Formula	Symmetry	Theory	Remark	Result
MgAu on GaSb(001)	-	ML-r²SCAN with HSE06 band edges	this method failed a lab check	Schottky barrier to the conduction band 0.3 eV
Cu3 Zn1 Zr2	P6_3/mmc	ML-HSE	-	estimated Eg 0.0 eV
hexagonal TaSi2(10-10)/cubic CaO(100) Schottky contact	-	ML-r²SCAN+rVV10 with HSE06 band edges	this method failed a lab check	Schottky barrier to the conduction band 1.5 eV
C12H16N6O6	P2_1/c	ML-r²SCAN	-	shear elastic modulus 7 GPa